# Estimates from a network trained on simulations for materials that may not exist (not simulated directly)

Formula; Symmetry; System; Method; Remark; Result
Si–B–Al–O–N glass (23.7 at.% Si, 11.8 at.% B, 5.3 at.% Al, 31.4 at.% O and 27.8 at.% N); -; -; ML-r²SCAN+rVV10; a learned potential made the glass; density ρ 2.54 g/cm3
InMnBiO₅; P1̄, triclinic; Bi and Mn on each other's sites, charge: 0; ML-r²SCAN+U; -; site-exchange energy for two neighboring atoms 2.09 eV
gallium nitride (0001̄)–Zr₃In interface; -; -; ML-r2SCAN; -; interface energy E_int -1.76 J m⁻²
iron dioxide; Pnnm, orthorhombic; -; ML-r2SCAN; without LO-TO splitting; top zone-centre optical mode 712 cm-1
BaTiO₄; Pna2₁, orthorhombic; -; ML-r2SCAN; without LO-TO splitting; top zone-centre optical mode 966 cm-1
Ta₃Si(211) surface; P4₂/n, tetragonal; -; ML-r²SCAN+rVV10; -; work function φ 4.16 eV
WAl₂O₆; Pnnm, orthorhombic; -; ML-r2SCAN; -; static dielectric constant κ 20.7
interface of Ge₀.₁₈₇₅Si₀.₈₁₂₅ with Ge₀.₅Si₀.₅ on Si₀.₂₅Ge₀.₇₅(001); -; -; ML-HSE06 + SOC; this method failed a lab check; hole barrier from Si₀.₈₁₂₅Ge₀.₁₈₇₅ into Si₀.₅Ge₀.₅ -0.15 eV
P63/mmc Mo2GaC(0001) on Imma Zn2SnO4(001) [spinel (100)]; -; -; ML-r²SCAN+rVV10; this method failed a lab check; interface separation energy 2.68 J m⁻²
I4/mmm WSi2(001) on Pnma CaSnO3(001); -; -; ML-r²SCAN+rVV10; this method failed a lab check; interface separation energy 2.75 J m⁻²
strontium gallate; Pnma, orthorhombic; -; ML-r2SCAN; -; incompressibility 178 GPa
1L-PtTe₂ in contact with vanadium ditelluride; -; -; ML-r²SCAN+rVV10 with HSE06 band edges; this method failed a lab check; n-type Schottky barrier 0.75 eV
IrNi₂Re₃; Pmma, orthorhombic; -; ML-r2SCAN; -; incompressibility 337 GPa
MgMnTiP₃O₁₂; Cc, monoclinic; neutral missing O atom, under oxygen-rich conditions; ML-r²SCAN+U; -; formation enthalpy 2.67 eV
tetragonal pentaniobium trisilicide (110) on chalcopyrite-type CuPN₂(110); -; -; ML-r²SCAN+rVV10 with HSE06 band edges; this method failed a lab check; n-type Schottky barrier 2.02 eV
TaIn₄F₉; P4̄3m, cubic; -; ML-r²SCAN+rVV10 and HSE06; -; ion-clamped dielectric constant 3.48
amorphous Si12Ga7Te72S9; -; -; ML-HSE06; a learned potential made the glass; predicted band gap (tail states excluded) 1.42 eV
LaLi₃O₄; I4̄2m, tetragonal; -; ML-r²SCAN+U; -; incompressibility 87 GPa
monoclinic ScAl₃N₄(010) [wurtzite (11-20)]/cubic beryllium selenide (110) heterostructure; -; -; ML-r²SCAN+rVV10 with HSE06 band edges; -; hole barrier from ScAl₃N₄ into BeSe -1.36 eV
Ga₈Y₆La₂TeSe₃(001) surface; P4/mmm, tetragonal; -; ML-r2SCAN; -; DFT-r2SCAN adsorption energy of atomic sulfur -0.76 eV
hafnium oxide with an Al₃Hf metal gate, interfacial oxygen 7 nm⁻²; -; -; ML-r2SCAN; "a learned potential made the glass; this method failed a lab check"; eWF 3.47 eV
Si–Hf–Al–O glass (13.6 at.% Si, 11.5 at.% Hf, 9.8 at.% Al and 65 at.% O); -; -; ML-r²SCAN+rVV10; a learned potential made the glass; density ρ 4.88 g/cm3
Nb3B2; Cmmm; -; ML-PBEsol; -; incompressibility 251 GPa
Zn₂LaSi₂(112) surface; I4/mmm, tetragonal; -; ML-r2SCAN; -; work function φ 4.01 eV
amorphous Ge18S82; -; -; ML-HSE06; a learned potential made the glass; predicted band gap (tail states excluded) 3.22 eV
Nb₃Hf₈C₃N₂(110) surface; P4/m, tetragonal; -; ML-r2SCAN; -; work function φ 3.47 eV
Mg7PdIn16O32; P-43m; -; ML-r²SCANh; -; formation energy per atom -2.05 eV/atom
La₃K₄SbS₈; R3̄m, rhombohedral; -; ML-HSE06; -; predicted energy band gap 2.88 eV
NbHBr₆(100) surface; Im3̄m, cubic; -; ML-r²SCAN+rVV10; -; γ_surf 0.14 J m⁻²
SrIn2Sn8; C2/m; -; ML-r2SCAN; -; bare plasma frequency ωpl 4.75 eV
GdLiSeS; P2, monoclinic; -; ML-HSE06; -; predicted energy band gap 2.60 eV
hexagonal niobium diselenide (0001) on α-Mg₃Sb₂(0001); -; -; ML-r²SCAN+rVV10 with HSE06 band edges; this method failed a lab check; n-type Schottky barrier 0.67 eV